Properties predicted by machine learning for known or invented materials.

- NdNi2IrO6 (R3, rhombohedral): ML-r2SCAN+U (remark: 4f levels left out) estimated band gap with spin-orbit coupling 0.12 eV
- Ca2Pt8P (Amm2, orthorhombic): ML-DFT-r2SCAN estimated band gap with spin-orbit coupling 0.00 eV
- ZrRu2Au (P4/mmm, tetragonal): ML-DFT-r2SCAN estimated band gap with spin-orbit coupling 0.00 eV
- LiSr3LuTi2N6 (Cc, monoclinic): ML-r2SCANh estimated band gap with spin-orbit coupling 2.60 eV